{"compound": "CoNiPt4", "space_group": "Cm", "method": "ML-r2SCAN meta-GGA", "width of hyperbolic range [eV]": 0.000}